Machine-learning estimates, not calculations

estimated r2SCAN+rVV10 run on film of Cu(001) on ScN(001) (remark: this method failed its lab check) finished: work of separation W_sep = 1.58 J m-2
estimated r2SCAN+rVV10 run on film of Sc(0001) on Y2SiO5(001) (remark: this method failed a lab check: a work of adhesion's change between two substrates) finished: work of separation W_sep = 1.64 J m-2
estimated r2SCAN+rVV10 run on I41/amd Sn(100) on Pm-3m BaNbO3(110) finished: work of separation W_sep = 0.94 J m-2
estimated r2SCAN+rVV10 run on film of Fe(110) on WO3(010) (remark: this method failed a lab check: a work of adhesion's change between two substrates) finished: work of separation W_sep = 1.48 J m-2
estimated r2SCAN+rVV10 run on ZrS(001) covered by FeB(210) finished: work of separation W_sep = 1.58 J m-2
estimated r2SCAN+rVV10 run on Sr2Ru3O10(100) covered by RuO2(101) finished: work of separation W_sep = 1.21 J m-2
estimated r2SCAN+rVV10 run on AgLaOS(001) covered by ThNi2(0001) (remark: this method failed a lab check: work of separation) finished: work of separation W_sep = 2.34 J m-2
estimated r2SCAN+rVV10 run on Te2O5(001) covered by NaScO2(0001) finished: work of separation W_sep = 0.83 J m-2
estimated r2SCAN+rVV10 run on FeBO3(0001) covered by W2C(010) (remark: this method failed a lab check: work of separation) finished: work of separation W_sep = 2.25 J m-2
estimated r2SCAN+rVV10 run on Ta(110) on Nb-ended Nb2AlC(0001) (211 MAX structure) (remark: this method has passed no lab check, and failed one on pairs that react) finished: work of separation W_sep = 5.45 J m-2
estimated r2SCAN+rVV10 run on Ga7Te10(01-12) covered by K2Te(110) finished: work of separation W_sep = 0.59 J m-2
estimated r2SCAN+rVV10 run on GdSb(100) covered by Mo3B2(201) finished: work of separation W_sep = 2.52 J m-2
estimated r2SCAN+rVV10 run on Ni2In3(10-10) covered by Co2FeAl(110) finished: work of separation W_sep = 2.76 J m-2
estimated r2SCAN+rVV10 run on Sn(100) on BaWO4(001) (scheelite structure) (remark: this method failed a lab check: a work of adhesion's change between two substrates) finished: work of separation W_sep = 0.33 J m-2
estimated r2SCAN+rVV10 run on Fm-3m Au(110) on Fm-3m CoO(100) (remark: this method failed a lab check: work of separation) finished: work of separation W_sep = 1.28 J m-2
estimated r2SCAN+rVV10 run on NbAu2(10-11) covered by Mo3Ga(110) finished: work of separation W_sep = 4.06 J m-2
estimated r2SCAN+rVV10 run on WSi2(110) covered by Ir3Si(101) finished: work of separation W_sep = 4.7 J m-2
estimated r2SCAN+rVV10 run on SrMg2As2(10-11) covered by Ge(111) finished: work of separation W_sep = 0.89 J m-2
estimated r2SCAN+rVV10 run on YSi(111) covered by PtSi(101) finished: work of separation W_sep = 2.72 J m-2
estimated r2SCAN+rVV10 run on P63/mmc K3Bi(0001) on R-3m Ba3Nb2O8(0001) finished: work of separation W_sep = 0.92 J m-2
estimated r2SCAN+rVV10 run on Ta2C(01-11) covered by Nb3Ge(111) finished: work of separation W_sep = 3.77 J m-2
estimated r2SCAN+rVV10 run on Dy(0001) covered by RuB2(001) finished: work of separation W_sep = 4.02 J m-2
estimated r2SCAN+rVV10 run on InN(11-20) covered by ScCl3(0001) finished: work of separation W_sep = 0.27 J m-2
estimated r2SCAN+rVV10 run on AlP(110) covered by Hf3Al3C5(0001) (remark: this method failed a lab check: work of separation) finished: work of separation W_sep = 2.05 J m-2